Estimated by a model fitted to DFT

Si2N2O (Cmc21), migration of interstitial C, orthorhombic, charge 0
functional: ML-estimated r2SCAN
migration barrier: 1.93 eV

3C-SiC, Li at an interstitial site next to substitutional Mg on the C site
functional: estimated HSE06
remark: shallow levels aren't counted
thermodynamic +3/+2 level above the valence band: 0.09 eV

bixbyite In2O3, Ni on interstitial sites in charge state +1
functional: ML-r2SCAN
migration enthalpy: 0.75 eV

alpha-Al2O3, complex of Ag at an Al site and a Ge atom occupying an Al site
functional: estimated HSE06
fixed-charge binding energy (q = -1): 1.13 eV

diamond cubic Si (Fd-3m), Au_Si-Au_Si complex
functional: surrogate HSE06
remark: shallow levels aren't counted
+1/0 level, VBM-referenced: 0.07 eV

2H-AlN, Ti on Al's site next to interstitial Be
functional: ML-estimated HSE06
remark: shallow levels aren't counted
thermodynamic +2/+1 level above the valence band: 3.13 eV

diamond, lithium interstitial beside a carbon interstitial
functional: estimated HSE06
remark: shallow levels aren't counted
transition level above valence band (0/-1): 3.43 eV

anatase TiO2, substitutional lithium on the titanium sublattice paired with a lithium atom occupying a titanium site
functional: ML-estimated HSE06
remark: shallow levels aren't counted
location of ε(-1/-2) above the valence band edge: 1.46 eV

InGaZnO4 (P2/m), P on the O site next to interstitial O, an ordered alloy
functional: ML-HSE06
remark: shallow levels aren't counted
+5/+3 ionization level above the VBM: 0.66 eV

zinc-blende ZnSe, 0 state of S_Se–V_Se pair
functional: ML-estimated r2SCAN
energy barrier for diffusion (excluding formation): 2.25 eV

polar orthorhombic HfO2, P substituting for O paired with the Sr_Hf substitutional defect at nearest-neighbour distance
functional: ML-predicted HSE06
charge-neutral pair binding energy: 3.94 eV

rutile SnO2, complex of Fe on the Sn site and substitutional Sb on the Sn sublattice
functional: ML-HSE06
energy lowering upon pairing, Fe_Sn(0) + Sb_Sn(+1) → Fe_Sn–Sb_Sn(+1): 0.11 eV

zinc-blende CdTe (F-43m), single Sc atom replacing Cd as a nearest neighbour of As occupying one Te site
functional: ML-estimated HSE06
fixed-charge binding energy for As_Te(-1) + Sc_Cd(+1) → As_Te–Sc_Cd(0): 0.53 eV

β-Ga2O3 (C2/m), nearest-neighbor pair of interstitial Mn and P on the O site
functional: ML-HSE06
remark: shallow levels aren't counted
location of ε(+2/+1) above the valence band edge: 2.23 eV

TaC, vacancy-mediated Sc_Ta (V_Ta partner), rock-salt
functional: ML-r2SCAN
migration enthalpy: 4.72 eV

cuprite Cu2O, complex of an extra C atom between lattice sites and Mo occupying one Cu site at nearest-neighbour separation
functional: ML-predicted HSE06
remark: shallow levels aren't counted
E_C − ε(+1/0): 1.56 eV

h-BN, La substituting for B paired with a H_i interstitial
functional: ML-estimated HSE06
binding energy (Fermi level at mid-gap): 2.18 eV

bulk 2H-MoS2, Sn in place of one Mo atom beside Mn substituting for Mo
functional: ML-HSE06
binding energy with the Fermi level at the conduction band's bottom: -0.53 eV

low quartz (SiO2), Nb at a site normally held by Si directly beside F at a site normally held by O
functional: surrogate HSE06
binding energy, neutral complex from neutral partners: 2.3 eV

rutile GeO2, W_Ge-Ge_i complex
functional: ML-HSE06
remark: shallow levels aren't counted
E_C − ε(+6/+4): 2.64 eV

WC-type TaN, As_Ta with a neighbouring V_Ta
functional: ML-estimated r2SCAN
activation energy for migration: 3.2 eV

bulk 2H-WS2, Li replacing a W atom next to an extra, interstitial H atom
functional: ML-estimated HSE06
remark: shallow levels aren't counted
ε(0/-1) above the valence band maximum: 0.3 eV

CaF2 (Fm-3m), S migration by the interstitial mechanism, fluorite-type, charge -2
functional: ML-predicted r2SCAN
long-range migration barrier: 1.12 eV

zinc-blende InP (F-43m), Li_In substitution beside a Be_In substitution
functional: surrogate HSE06
binding energy (positive if they attract) (Fermi level at mid-gap): -0.4 eV